Be13Sb (Fm-3c) was studied in ML-r²SCAN, where its shear modulus equals 92 GPa.